Approximate values: calculated results with some random noise added.

Here the binding energy (positive if they attract) (Fermi level at the conduction band's bottom) for the N-vacancy pair (NSe–VZn) in sphalerite ZnSe (remark: N_Se–v_Zn can rearrange into a lower defect) is given by approximate DFT-HSE06 as about -1.74 eV.
For the Al-Y pair (AlSi–YZr) in zircon-type ZrSiO4, the approximate DFT-HSE06 binding energy (positive if they attract) (Fermi level at mid-gap) is about -0.2 eV.
The binding energy (positive if they attract) (Si_Al(-3) + Y_Al(0) → Si_Al–Y_Al(-3)) obtained with approximate PBE0 for the Si-Y pair (SiAl–YAl) in α-Al2O3 (remark: Si_Al–Y_Al(-3) may not be converged; some electrons of Si_Al–Y_Al(-3) may be the host's own; some electrons of Si_Al(-3) may be the host's own) is about 1.3 eV.
Note that the approximate PBE0 binding energy (positive if they attract) (Fe_Ga(+1) + S_O(+4) → Fe_Ga–S_O(+5)) for the Fe-S pair (FeGa–SO) in β-Ga2O3 (C2/m) (remark: Fe_Ga–S_O(+5) may not be converged; the host may rearrange around Fe_Ga–S_O(+5); S_O(+4) may not be converged; the host may rearrange around S_O(+4)) is 0.19 eV.
The approximate DFT-HSE06 prediction for the binding energy (positive if they attract) (Fermi level at the conduction band's bottom) of the Cl-P pair (ClS–PS) in molybdenite (MoS2) (P6_3/mmc) is about 0.1 eV.
For the binding energy (positive if they attract) (C_O(+4) + Cu_i(+3) → C_O–Cu_i(+7)) of the C-Cu pair (C_O–Cu_i) in alpha-Al2O3 (remark: C_O–Cu_i(+7) may not be converged; the host may rearrange around C_O–Cu_i(+7); C_O(+4) may not be converged; a level of C_O–Cu_i may be missing), approximate DFT-r2SCAN yields about -2.10 eV.
Next is the Si-O pair (Si_Zr–O_i) in monoclinic ZrO2 (P2_1/c), where approximate DFT-HSE06 puts the binding energy (positive if they attract) (Si_Zr(0) + O_i(-2) → Si_Zr–O_i(-2)) at 0.4 eV.
In the approximate DFT-HSE06 description of the Al-Ti pair (AlHf–TiHf) in monoclinic HfO2 (P2_1/c) (remark: the host may rearrange around Al_Hf–Ti_Hf(+1); the host may rearrange around Al_Hf(+1)), the binding energy (positive if they attract) (Fermi level at the host's own trapped hole's level) is about 0.0 eV.
Checked the approximate DFT-HSE06 binding energy (positive if they attract) (C_Al(-2) + La_Al(0) → C_Al–La_Al(-2)) for C on Al's site next to La on Al's site in α-Al2O3 (R-3c) (remark: the host may rearrange around C_Al(-2)) and got 1.16 eV.
In approximate PBE0, the binding energy (positive if they attract) (S_O(+4) + Y_Hf(-1) → S_O–Y_Hf(+3)) associated with the S-Y pair (SO–YHf) in monoclinic HfO2 (P2_1/c) (remark: a level of S_O–Y_Hf may be missing) is about 1.4 eV.
The binding energy (positive if they attract) (S_O(+6) + Y_Hf(-1) → S_O–Y_Hf(+5)) for the S-Y pair (SO–YHf) in baddeleyite-type HfO2 (remark: the host may rearrange around S_O–Y_Hf(+5); S_O–Y_Hf(+5) may not be converged; the host may rearrange around S_O(+6); S_O(+6) may not be converged; a level of S_O–Y_Hf may be missing), according to approximate DFT-HSE06, is about 2.05 eV.
The binding energy (positive if they attract) (Al_Ge(-1) + B_Ge(-1) → Al_Ge–B_Ge(-2)) obtained with approximate DFT-HSE06 for Al on Ge's site next to B on Ge's site in diamond-cubic Ge (Fd-3m) is about -0.3 eV.
For the binding energy (positive if they attract) (F_N(0) + F_N(+2) → F_N–F_N(+2)) of the F-F pair (FN–FN) in hexagonal GaN, approximate DFT-r2SCAN yields 0.67 eV.
[approximate PBE0] The binding energy (positive if they attract) (v_O(0) + v_O(+2) → v_O–v_O(+2)) for an oxygen divacancy (VO–VO) in wurtzite ZnO (P6_3mc) is 0.36 eV.
System: the Al-Be pair (AlGa–BeGa) in beta-Ga2O3 (C2/m); functional: approximate PBE0; binding energy (positive if they attract) (Al_Ga(0) + Be_Ga(0) → Al_Ga–Be_Ga(0)): about 0.32 eV.
Estimated binding energy (positive if they attract) (Si_Al(-2) + Ti_Al(-1) → Si_Al–Ti_Al(-3)) for the Si-Ti pair (SiAl–TiAl) in corundum (Al2O3) (remark: some electrons of Si_Al(-2) may be the host's own) (approximate PBE0): -0.30 eV.
With the approximate DFT-HSE06 functional, the binding energy (positive if they attract) (C_Si(0) + P_Si(+1) → C_Si–P_Si(+1)) for the C-P pair (CSi–PSi) in beta-Si3N4 (P6_3/m) works out to about 0.46 eV.
